Estimates for ideal, clean interfaces

surrogate r²SCAN+rVV10 predicts that SrMg₂Bi₂(0001) [P3̄m1] deposited on RbO(013) [Immm] has a separation work of 0.49 J/m².
surrogate r²SCAN+rVV10 predicts that TiAl₃(112) [I4/mmm] deposited on MgPd(110) [Pm3̄m] has a separation work of 2.78 J/m².